These notes report only estimates from a machine-learned model of what the named methods would give, not calculations or measurements. Some random noise has been added.

The E_bind (neutral pair from neutral constituents, isolated defects minus complex) for Sc on Si's site next to interstitial S in zinc-blende SiGe (F-43m, an ordered alloy), according to ML-estimated HSE06, is about 2.0 eV.
The ML-estimated HSE06 functional places the E$_{bind}$ (positive if bound) for neutral pair from neutral constituents for the ($\mathrm{Ga_{Ge}}$ + $\mathrm{W_{i}}$) complex in zinc-blende SiGe (ordered alloy phase) at 1.3 eV.
ML-estimated HSE06 predicts the interstitial-to-cluster binding energy for an interstitial zirconium atom trapped by the vacancy-centred Se4V cluster in diamond cubic silicon (remark: all defects neutral) to be 1.59 eV.
Method: ML-estimated HSE06; property: binding energy Eb (neutral defects, > 0 is attractive); structure: a pair made of a Cd atom occupying a Si lattice site and the B interstitial in zinc blende Si₀.₅Ge₀.₅ (F-43m, No. 216, ordered alloy phase); value: 1.25 eV.
Entry for a pair made of Sb at a substitutional site and Co at an interstitial site in diamond cubic Si (Fd-3m): ML-estimated HSE06 binding energy for neutral defects (energy released on pairing) = about 0.41 eV.
Based on ML-estimated HSE06, the pair binding energy for neutral defects (energy cost of separating the pair) for a pair made of a Cr-for-Ge substitution and a Sn-for-Ge substitution (Cr_Ge–Sn_Ge) in zinc-blende Si0.5Ge0.5 (ordered alloy phase) is estimated at 0.5 eV.
Next is a defect pair of vanadium on a lattice site and aluminum on a lattice site in Si-I, where ML-estimated HSE06 puts the E_bind for neutral pair from neutral constituents (> 0 is attractive) at about 1.32 eV.
Density functional theory with ML-estimated HSE06 puts the incremental binding energy (separate cluster and interstitial minus the combined complex, all neutral) for a vacant site bordered by three Te in substitutional positions in diamond cubic Si (#227) with interstitial oxygen attached at 0.8 eV.
Density functional theory with ML-estimated HSE06 puts the interstitial trapping energy for the defect in germanium (Ge) made by adding an interstitial lithium atom to a vacancy decorated with one Ga on adjacent substitutional sites (remark: all defects neutral) at 1.62 eV.
For a system consisting of a S interstitial neighboring a substitutional Ag dopant in diamond cubic Si (Fd3̄m, #227), the ML-estimated HSE06 binding energy (positive if they attract) (between neutral defects) is 1.2 eV.
The short answer is that the ML-estimated HSE06 binding energy (positive if they attract) (between neutral defects) for interstitial C next to interstitial Zr in zinc-blende SiGe (F-43m, an ordered alloy) is 1.73 eV.
For the pairing energy (neutral defects, positive if bound) for an arsenic–oxygen defect pair (As_Ge–O_Ge) in zinc-blende Si0.5Ge0.5 (ordered arrangement of the alloy atoms), the ML-estimated HSE06 value is 0.4 eV.
Note on vanadium at an interstitial site attached to a vacancy with three Be on neighbouring lattice sites in Ge (germanium): trap binding energy (last interstitial only, all species neutral, positive if trapped) with ML-estimated HSE06 is about 2.0 eV.
For an Y–Nb defect pair (Y(Si)–Nb(Si)) in zinc-blende Si0.5Ge0.5 (ordered alloy), we find the ML-estimated HSE06 binding energy of the complex (neutral pair from neutral constituents, > 0 is attractive) to be 1.6 eV.
Based on ML-estimated HSE06, the pair binding energy (neutral defects, isolated defects minus complex) for Se on Si's site next to interstitial Ag in zinc-blende SiGe (F-43m, an ordered alloy) is estimated at 1.1 eV.
As for the fluorine interstitial bound to a vacancy decorated with one Se on adjacent substitutional sites in germanium (Ge), the interstitial binding energy (relative to the existing neutral cluster and a distant neutral interstitial, positive if bound) with ML-estimated HSE06 comes out at about 1.8 eV.
